{"compound": "orthorhombic Rh₅Ti₂V", "space_group": "Fmm2", "method": "ML-r2SCAN meta-GGA", "C66 [GPa]": 75.7}
{"compound": "triclinic C₁₂H₂₂N₂O₂S₂", "space_group": "P1̄", "method": "ML-r2SCAN+rVV10", "C66 [GPa]": 6.5}
{"compound": "Ti3LiGa4", "space_group": "Amm2", "method": "ML-r2SCAN meta-GGA", "C66 [GPa]": 99.8}
{"compound": "tetragonal Ag₂CoSc", "space_group": "P4/mmm", "method": "ML-r2SCAN meta-GGA", "C66 [GPa]": 57.7}
{"compound": "ZrPtIn2", "space_group": "Cmcm", "method": "ML-r2SCAN meta-GGA", "C66 [GPa]": 31.1}
{"compound": "tetragonal AlPtPdNi", "space_group": "I4̄m2", "method": "ML-r2SCAN meta-GGA", "C66 [GPa]": 102.8}
{"compound": "tetragonal RhLaAs", "space_group": "I4₁md", "method": "ML-r2SCAN meta-GGA", "C66 [GPa]": 33.7}
{"compound": "orthorhombic Ac₂BeO₄", "space_group": "Pnma", "method": "ML-r2SCAN meta-GGA", "C66 [GPa]": 50.3}
{"compound": "orthorhombic SrAs", "space_group": "Immm", "method": "ML-r2SCAN+rVV10", "C66 [GPa]": 19.1}
{"compound": "tetragonal SnAuPt₂", "space_group": "P4/mmm", "method": "ML-r2SCAN meta-GGA", "C66 [GPa]": 45.8}
{"compound": "tetragonal Si₂Al₅", "space_group": "I4/mmm", "method": "ML-r2SCAN meta-GGA", "C66 [GPa]": 40.5}
{"compound": "triclinic SrSb₂F₁₂", "space_group": "P1̄", "method": "ML-r2SCAN+rVV10", "C66 [GPa]": 14.5}
{"compound": "tetragonal ordered Ba₀.₅Sr₀.₅ZrSb₂", "space_group": "P4/nmm", "method": "ML-r2SCAN meta-GGA", "C66 [GPa]": 38.7}
{"compound": "tetragonal ZnRhZr₄", "space_group": "I422", "method": "ML-r2SCAN meta-GGA", "C66 [GPa]": 23.3}
{"compound": "orthorhombic VRh₂P", "space_group": "Cmcm", "method": "ML-r2SCAN meta-GGA", "C66 [GPa]": 93.7}
{"compound": "monoclinic C₁₄H₁₀BeN₆O₄", "space_group": "Cc", "method": "ML-r2SCAN+rVV10", "C66 [GPa]": 6.5}
{"compound": "tetragonal Y₂MnSc", "space_group": "P4/mmm", "method": "ML-r2SCAN meta-GGA", "C66 [GPa]": 27.6}
{"compound": "tetragonal CoCr₂W₃", "space_group": "P4/mmm", "method": "ML-r2SCAN meta-GGA", "C66 [GPa]": 115.1}
{"compound": "Fe2Co8BPd4", "space_group": "P21/m", "method": "ML-r2SCAN meta-GGA", "C66 [GPa]": 93.3}
{"compound": "Sr3LaTe4", "space_group": "Cmmm", "method": "ML-r2SCAN+rVV10", "C66 [GPa]": 16.8}
{"compound": "Sr(AsF6)2", "space_group": "P-1", "method": "ML-r2SCAN+rVV10", "C66 [GPa]": 12.7}
{"compound": "orthorhombic Rh₂Pt₆Zn₃Th₃", "space_group": "Cmcm", "method": "ML-r2SCAN meta-GGA", "C66 [GPa]": 53.4}
{"compound": "tetragonal Fe₉YSi₄", "space_group": "I4/mcm", "method": "ML-r2SCAN meta-GGA", "C66 [GPa]": 66.0}
{"compound": "LaDyGa2Fe4B2", "space_group": "I4/mmm", "method": "ML-r2SCAN meta-GGA", "C66 [GPa]": 67.2}
{"compound": "tetragonal Co₅Y₂SiB₂", "space_group": "P4/mbm", "method": "ML-r2SCAN meta-GGA", "C66 [GPa]": 111.3}
{"compound": "triclinic Ge₁₃H₂₂La₂N₂Zr", "space_group": "P1̄", "method": "ML-r2SCAN+rVV10", "C66 [GPa]": 13.7}
{"compound": "monoclinic BiNdO₄", "space_group": "C2/c", "method": "ML-r2SCAN meta-GGA", "C66 [GPa]": 49.4}
{"compound": "ScZn2", "space_group": "Imma", "method": "ML-r2SCAN meta-GGA", "C66 [GPa]": 52.3}
{"compound": "tetragonal RuPd₄IrZn₅ZrHf₂", "space_group": "P4/mmm", "method": "ML-r2SCAN meta-GGA", "C66 [GPa]": 69.8}
{"compound": "AgZn2AcO4", "space_group": "I-42m", "method": "ML-r2SCAN meta-GGA", "C66 [GPa]": 43.9}
{"compound": "triclinic ordered BeZn₃Si₀.₅Sn₁.₅Se₈", "space_group": "P1", "method": "ML-r2SCAN+rVV10 and r2SCAN", "C66 [GPa]": 29.6}
{"compound": "orthorhombic S₃O₅B", "space_group": "Pbam", "method": "ML-r2SCAN+U", "C66 [GPa]": 9.1}